Surrogate-model predictions

{"formula": "bixbyite Y2O3", "case": "Te_O substitutional defect next to an extra C atom between lattice sites", "xc": "ML-estimated HSE06", "energy gain upon Te_O(0) + C_i(+4) → Te_O–C_i(+4) [eV]": 0.99}
{"formula": "monoclinic ZrO2", "case": "complex of P at an O site and Zn on the Zr site", "xc": "ML-estimated HSE06", "binding energy (positive if they attract) (P_O(+7) + Zn_Zr(0) → P_O–Zn_Zr(+7)) [eV]": 2.6}